A fitted model's guesses for known or invented materials (not first-principles results):

| compound | space group | system | theory | remark | result |
|---|---|---|---|---|---|
| CsNaTiSe3 | Cmcm | - | ML-DFT-HSE06 | - | predicted bandgap energy 1.76 eV |
| Sc<sub>2</sub>GeO<sub>5</sub> | C2/c | Mg on the Sc site (Mg<sub>Sc</sub>) | an ML model of the study of a defect (r2SCAN, against HSE06's band edges) | further charges may be stable | defect formation energy E<sub>f</sub> (E<sub>F</sub> at midgap, most favorable chemical potentials) -0.01 eV |
| film of IrNi on amorphous SiO<sub>2</sub> | - | - | ML-DFT-r2SCAN | a learned potential made the glass | work per unit area to separate the interface without relaxation 0.70 J/m² |
| Ba4Sr3MgP4Br4 | R3m | (11-20) surface | ML-r2SCAN+rVV10 | - | E<sub>vac</sub> − E<sub>VBM</sub> 3.28 eV |
| KGa<sub>9</sub>Sn<sub>2</sub>O<sub>16</sub> | R-3m | - | ML-DFT-r2SCAN | without LO-TO splitting | highest optical phonon frequency at Γ 828 cm^-1 |
| MgInGeAs<sub>3</sub> | Cm | at 300 K | ML-r2SCAN+rVV10 | - | isotopically pure lattice thermal conductivity 11.9 W m⁻¹ K⁻¹ |
| C (carbon) | Fd-3m | substitutional N impurity (N<sub>C</sub>), in the growth that favours it most | ML-r2SCAN with HSE06 band edges | further charges may be stable | defect formation enthalpy with the Fermi energy at midgap 4.26 eV |
| Co host with Se solute at T = 500 K | - | - | ML-DFT-r2SCAN | - | Gibbs free energy of grain boundary segregation -0.80 eV |
| Ca2Rh2Sb | C2/c | (001) surface | ML-RPBE | - | RPBE adsorption energy of HCOO -2.74 eV |
| H18C16S3N4O2 | I-4 | - | ML-r2SCAN+rVV10 | - | effective mass (holes) 10.8 m_0 |
| Be<sub>5</sub>In<sub>5</sub>Sb<sub>2</sub>Te<sub>5</sub>As<sub>3</sub> | P1 | C on the As site (C<sub>As</sub>) | ML-r2SCAN+rVV10 with HSE06 band edges | further charges may be stable | acceptor ionization energy (0/−1) 0.02 eV |
| CsHfReB<sub>2</sub>N<sub>6</sub> | Cmmm | Sb on the Cs site (Sb<sub>Cs</sub>) | an ML model of the study of a defect (r2SCAN, against HSE06's band edges) | further charges may be stable | defect formation energy E<sub>f</sub> (E<sub>F</sub> at midgap, most favorable chemical potentials) 2.46 eV |